Learned estimates of DFT results for known or invented materials (not simulated directly)

1. cubic Cr₁₃Fe₁₆(110) (I-43m, #217): ML-BEEF-vdW, on RPBE's structures ΔE_CO* (BEEF-vdW) -1.99 eV
2. Fe₈₃Si₃B₁₄ amorphous alloy (at.%): ML-DFT-r2SCAN (remark: a learned potential made the glass; the modulus is about 15% above a fully relaxed glass's) elastic modulus 163 GPa
3. CuAsSe2 (Pnma), Se on As's site, in the growth that favours it most: ML-r2SCAN+rVV10 with HSE06 band edges (remark: further charges may be stable) formation energy ΔE_f with the Fermi level at the center of the bandgap 0.97 eV
4. tetragonal TaPd₃Pt₄ (I4/mmm, #139), platinum–palladium anti-site defect pair, charge: 0: ML-DFT-r2SCAN defect formation energy E_form of a closely spaced antisite pair 0.03 eV
5. orthorhombic Sc₂AgB₆ (Pbam, #55), V_{Ag}⁰, Ag-rich: ML-DFT-r2SCAN energy of formation 0.70 eV
6. a-La₇Sb₃Te₂₉S₆₁ (at.%): ML-r2SCAN with HSE06's shift (remark: a learned potential made the glass; this method failed a lab check) estimated E_Tauc 1.02 eV
7. orthorhombic Ti₂AlP₂Rh (Pnma, #62): ML-DFT-r2SCAN bulk resistivity at room temperature 77 μΩ-cm
8. niobium diboride contact to c-BN(001): ML-r2SCAN with HSE06 band edges (remark: this method failed a lab check) E_c − E_F at the interface 2.84 eV
9. Ti in Pt at 450 K: ML-DFT-r2SCAN ΔG_seg at grain boundaries -0.01 eV
10. terbium monotelluride (100) (Fm-3m) deposited on Bi₂Se₃O₁₀(110) (C2/c): ML-r2SCAN+rVV10 (remark: this method failed a lab check) W_sep 1.49 J/m^2
11. a-SiO₂ with a NbMn metal gate: ML-DFT-r2SCAN (remark: a learned potential made the glass; this method failed a lab check) WF_eff 3.96 eV
12. tetragonal Cd₂SnPCl₃ (P4/nmm, #129): ML-r2SCAN+rVV10 estimated bandgap energy 0.83 eV
13. β-iron disilicide, Co_{Si}: ML-r2SCAN with HSE06 band edges (remark: further charges may be stable) charge-state transition level (0/-) referenced to the VBM 0.69 eV
14. orthorhombic ScAlN₂(100) (Pna2₁, #33): ML-DFT-r2SCAN ionization potential 4.32 eV
15. orthorhombic BaTh₂N₃F (Pnma, #62): ML-r2SCAN+rVV10 bulk modulus B 100 GPa
16. triclinic Tl₃Na₂In₄I₉ (P-1, #2): ML-r2SCAN+rVV10 formation energy -0.74 eV per atom